Quick answer: OsPtO4 has a room-temperature ML-estimated formation enthalpy of -0.88 eV/at..
Room-temperature ML-estimated enthalpy of formation of MgCuIr2: -0.21 eV/atom
The ML-estimated heat of formation of RhMoO4F lies near -1.79 eV per atom.
yeah orthorhombic Fe(BiS2)2 [No. 62] has an ML-estimated formation enthalpy of -0.39 eV/atom